We used a machine-learned model to estimate what the named method would give for every value below; these are not calculations or measurements. Some random noise has been added.

Our ML-estimated hybrid DFT (HSE06) estimate of the binding energy for neutral pair from neutral constituents (energy released on pairing) for the (Al_i–C_S) defect complex in molybdenite (molybdenum disulfide) (P63/mmc) is 2.4 eV.
The value we adopt for the ML-estimated hybrid DFT (HSE06) binding energy (positive if they attract) (between neutral defects) of a defect pair of interstitial Cu and interstitial Ti (Cu$_\text{i}$–Ti$_\text{i}$) in cubic yttrium oxide (#206) is 0.6 eV.
When Sb on the B site neighboring Si on the N site (Sb_B–Si_N) in c-boron nitride is treated with ML-estimated hybrid DFT (HSE06), the binding energy (positive if they attract) (between neutral defects) is 4.3 eV.
For a single Re atom replacing W paired with Co occupying one W site at nearest-neighbour distance in WSe2 monolayer, we find the ML-estimated hybrid DFT (HSE06) neutral-state binding energy to be 0.9 eV.
ML-estimated hybrid DFT (HSE06) binding energy (positive if they attract) (between neutral defects) for a defect pair of an Al interstitial defect and Pt on the Si site (Al_i–Pt_Si) in quartz (SiO2) (P3221): 9.3 eV.
At the ML-estimated hybrid DFT (HSE06) level, the binding energy (positive if they attract) (between neutral defects) for a pair made of a gallium monovacancy and the ruthenium interstitial (V_Ga–Ru_i) in gallium antimonide-I is 2.58 eV.
For Li on Ga's site next to interstitial Al in zinc-blende GaSb (F-43m), ML-estimated hybrid DFT (HSE06) gives the binding energy (positive if they attract) (between neutral defects) as 2.11 eV.
As for Li at an interstitial site adjacent to a Mn-for-Hf substitution (Liᵢ–Mn_Hf) in monoclinic hafnium dioxide (P2₁/c), the binding energy (positive if they attract) (between neutral defects) with ML-estimated hybrid DFT (HSE06) comes out at 5.7 eV.
We report the ML-estimated hybrid DFT (HSE06) binding energy of the complex for neutral defects (positive means attraction) for a vacancy of Ca next to interstitial Mo in CaF2 (Fm-3m) as 11.1 eV.
According to ML-estimated hybrid DFT (HSE06), the binding energy (positive if they attract) (between neutral defects) for H on O's site next to interstitial Mo in β-Ga2O3 (C2/m) equals 1.9 eV.
[ML-estimated hybrid DFT (HSE06)] The E_bind (neutral pair from neutral constituents, positive = bound) for the hafnium-gallium pair (Hf_i–Ga_Ti) in antiferrodistortive SrTiO3 is 3.3 eV.
In this work, the binding energy (positive if they attract) (between neutral defects) for a defect pair of a S monovacancy and a Pt interstitial (V_S–Pt_i) in zinc-blende ZnS (F-43m) at the ML-estimated hybrid DFT (HSE06) level is 4.6 eV.
